{"formula": "Ti", "sg": "Pm-3n", "case": "dilute Al solute", "xc": "ML-r²SCAN", "heat of solution with respect to the pure elemental solute [eV]": -1.08}
{"formula": "In2CuPd7Pt", "sg": "P3m1", "case": "(01-11) surface", "xc": "ML-r²SCAN", "work function φ [eV]": 4.74}
{"formula": "ZrGe2O4", "sg": "P42/mbc", "case": "C on O's site", "xc": "ML-r²SCAN with HSE06 band edges", "remark": "further charges may be stable", "acceptor level (0/-) above E_v [eV]": 0.94}
{"formula": "Nb", "sg": "Im-3m", "case": "dilute Pd solute", "xc": "ML-r²SCAN", "heat of solution with respect to the pure elemental solute [eV]": -0.89}
{"formula": "crystalline AlW on amorphous Al2O3", "xc": "ML-r²SCAN", "remark": "a learned potential made the glass; this method failed a lab check", "metal gate effective work function [eV]": 3.88}
{"formula": "SrBi2O4", "sg": "C2/m", "xc": "ML-r²SCAN+U", "predicted electronic band gap [eV]": 3.01}
{"formula": "P3121 Se(10-10) on top of P4/mmm MnGa(001)", "xc": "ML-r²SCAN+rVV10", "remark": "this method failed a lab check", "work per unit area to separate the interface into two free surfaces [J m⁻²]": 2.98}
{"formula": "ZnTe32Mo3Ru12", "sg": "P-1, #2", "xc": "ML-HSE06", "high-frequency dielectric constant ε_∞": 16.1}
{"formula": "Li2MgTa2Nb2O8", "sg": "Pm, #6", "xc": "ML-r²SCAN", "K_0 [GPa]": 181}
{"formula": "amorphous Si9Te86Se5", "xc": "ML-r²SCAN+rVV10", "remark": "a learned potential made the glass", "ρ [g/cm³]": 5.33}
{"formula": "glassy Co74Nb13Hf7Si6 (at.%)", "xc": "ML-r²SCAN", "remark": "a learned potential made the glass", "ρ [g/cm³]": 9.35}
{"formula": "Mg5NiPd4", "sg": "P4/mmm, #123", "case": "(101) surface", "xc": "ML-r²SCAN", "surface energy σ [J m⁻²]": 1.44}
{"formula": "1L MoTe2 contacted by In(101)", "xc": "ML-r²SCAN+rVV10 with HSE06 band edges", "remark": "this method failed a lab check", "Φ_Bn [eV]": 0.36}
{"formula": "Ge3N4", "sg": "Fd-3m, #227", "case": "(100) surface", "xc": "ML-r²SCAN", "surface energy σ [J m⁻²]": 1.98}
{"formula": "amorphous C70Ta30 at 2.521 g/cm³", "xc": "ML-r²SCAN+rVV10", "remark": "a learned potential made the glass", "Young's modulus E [GPa]": 279}
{"formula": "BeF2", "sg": "Cmc21, #36", "xc": "ML-r²SCAN", "hole effective mass m_p* [m_e]": 6.5}
{"formula": "CaSnBr6", "sg": "R-3, #148", "xc": "ML-PBE0", "remark": "without LO-TO splitting", "highest optical phonon frequency at Γ [cm^-1]": 244}
{"formula": "Au2Pb/β-Ga2O3(100) stack", "xc": "ML-r²SCAN with HSE06 band edges", "remark": "this method failed a lab check", "Φ_Bn [eV]": 0.43}
{"formula": "Sr3NpPu2O9", "sg": "P-3m1", "xc": "ML-r²SCAN+U", "predicted electronic band gap [eV]": 1.02}
{"formula": "Fr8BeP2Os2O14", "sg": "P-1, #2", "xc": "ML-HSE06", "predicted electronic band gap [eV]": 2.04}
{"formula": "wolframite InNbO4", "case": "Cl_O, growth conditions giving the lowest defect formation energy", "xc": "ML-r²SCAN with HSE06 band edges", "remark": "further charges may be stable", "defect formation enthalpy with the Fermi energy at midgap [eV]": 1.02}
{"formula": "C17H8Cl2F4O2", "sg": "P-1, #2", "xc": "ML-HSE06", "predicted electronic band gap [eV]": 3.54}
{"formula": "Sr4Zn2MoWO12", "sg": "P-1", "case": "at 300 K", "xc": "ML-r²SCAN", "lattice thermal conductivity without isotope scattering [W/mK]": 1.84}
{"formula": "Ba6LuBiB18O36", "sg": "R3", "xc": "ML-HSE06", "predicted electronic band gap [eV]": 5.90}
{"formula": "Ti2NiPt", "sg": "Pmmn, #59", "case": "(121) surface", "xc": "ML-RPBE", "RPBE E_ad(OH) [eV]": -1.66}
{"formula": "ordered Al0.5In0.5Ga2Ge2", "sg": "Pmma, #51", "xc": "ML-r²SCAN", "predicted electronic band gap [eV]": 0.00}
{"formula": "LaMgIr2Pd2", "sg": "P-3m1", "xc": "ML-r²SCAN", "plasma frequency ω_p [eV]": 3.52}
{"formula": "MgBe7Ag2S9", "sg": "C2, #5", "xc": "ML-HSE06", "predicted electronic band gap [eV]": 3.76}
{"formula": "Sr2TeO4", "sg": "Pbca, #61", "case": "(010) surface, from the bulk band edges", "xc": "ML-HSE06", "valence band maximum below the vacuum level [eV]": 4.87}
{"formula": "Hg2Zn3InGa4As5S5", "sg": "Pmm2", "xc": "ML-r²SCAN", "shear modulus [GPa]": 32.5}
{"formula": "Nb2Se9", "sg": "C2/c, #15", "case": "temp. 300 K", "xc": "ML-r²SCAN+rVV10", "lattice thermal conductivity without isotope scattering [W/mK]": 1.38}
{"formula": "(SiO2)0.551(Na2O)0.167(B2O3)0.115(ZrO2)0.167 glass", "xc": "ML-r²SCAN with HSE06's shift", "remark": "a learned potential made the glass; this method failed a lab check", "predicted Tauc optical gap [eV]": 5.94}